These calculated values have been blurred a little, so none is exact.

Q: What is the approximate dielectric-dependent hybrid + spin-orbit coupling hole barrier from the first layer into the second for β-Ga2O3/β-Al0.25Ga1.75O3 on β-Al0.5Ga1.5O3(010) (remark: this method failed a lab check: barrier for holes)? A: about -0.2 eV.
Next is Se substituting for Si in plane 1 of the amorphous Ti₀.₅₀(Si,Ge)0.50 contact interface with Si₀.₅Ge₀.₅ (site 6, 3 Ti and 3 Si neighbors, wide sample 2), where approximate r2SCAN (VASP, relaxed) puts the segregation energy from the bulk at -2.22 eV.
For P migration by the vacancy mechanism in SiC (P63mc, 4H, on Si's site, paired with a vacancy of Si, charge +1) (remark: The program warned of excitonic_instability at the lowest form or on the highest hop, so an electronic state may not be the lowest; At the highest saddle the closed shell isn't the lowest electronic state; If the spin changes on the way, to 2 unpaired electrons, the barrier in r2SCAN could be as low as 5.53 eV; If the spin changes on the way, to 2 unpaired electrons, the barrier in HSE06 could be as low as 6.24 eV), approximate r²SCAN gives the migration barrier (within the (0 0 1) plane) as about 5.5 eV.
With the approximate HSE06 functional, the binding energy (positive if they attract) (v_B(-1) + H_i(-1) → v_B–H_i(-2)) for the H-vacancy pair (Hᵢ–V(B)) in cubic boron arsenide works out to 2.73 eV.
For reference, the approximate HSE06 binding energy (positive if they attract) (Fermi level at mid-gap) for the C-C pair (Cᵢ–Cᵢ) in carbon (#227) is about 6.7 eV.
The approximate r2SCAN+rVV10 with HSE06 band edges data give the electron barrier from the lower sheet into the upper for a vertical LaOI/BiOCl heterostructure of monolayers as 1.95 eV.
This section concerns the N-Bi pair (N(Ge)–Bi(Ge)) in diamond-cubic germanium, whose binding energy (positive if they attract) (between neutral defects) in approximate HSE06 is 2.12 eV.
This section concerns the Mg-La pair (Mg(Hf)–La(Hf)) in hafnia (#29), whose transition level below conduction band (0/-1) in approximate HSE06 is 5.20 eV.
For the O-Ge pair (Oᵢ–Ge(Y)) in cubic yttria, the binding energy (positive if they attract) (between neutral defects) at the approximate HSE06 level of theory is about 2.34 eV.
The approximate r²SCAN data give the migration barrier (in all three dimensions) for Ni migration by the vacancy mechanism in MgO (Fm-3m, rock-salt, on Mg's site, paired with a vacancy of Mg, charge -2, unpaired electrons: 2) as about 1.81 eV.
Based on approximate HSE06, the migration barrier (along [0 0 1]) for W hopping between interstitial positions in ordered ferroelectric Hf₀.₅Zr₀.₅O₂ (2+ charge state) is estimated at about 2.82 eV.
If approximate r2SCAN+rVV10 with HSE06 band edges is used for a vertical SnS₂/phosphorene heterostructure of monolayers (remark: unreliable, as it has next to no gap; this method failed a lab check: barrier for holes), the resulting hole barrier from the lower sheet into the upper is about 1.63 eV.
The approximate r²SCAN data give the segregation energy (from the interior of Si) for Se_Ge or Se_Si at the Si₀.₅Ge₀.₅/Si(111) interface (0.65×10¹⁴ atoms/cm²) (remark: the alloy is an ordered stand-in) as about 0.00 eV.
This section concerns a vertical SiH/WSi₂N₄ heterostructure of monolayers (remark: this method failed a lab check: barrier for holes), whose hole barrier from the lower sheet into the upper in approximate r2SCAN+rVV10 with HSE06 band edges is about -0.1 eV.
If you need the segregation energy per defect for a Σ = 13 (510) boundary in molybdenum with two atoms missing (one from the expanded site, one from the compressed site), approximate r2SCAN (Ansatz, on a learned potential's structure, grain ang: 18, mesh ang: 32, relaxed ang: 12) gives -3.11 eV.
